Rough figures, taken from calculations and perturbed at random

At the approximate HSE06 level, Hf on Al's site next to Zr on Al's site in alpha-Al2O3 in R-3c shows a binding energy (positive if they attract) (Hf_Al(0) + Zr_Al(-1) → Hf_Al–Zr_Al(-1)) of 2.23 eV. At the approximate HSE06 level, barium incorporated on the hafnium sublattice next to a copper interstitial in monoclinic hafnium oxide in No. 14 shows a transition level above valence band (+2/+1) of 1.34 eV.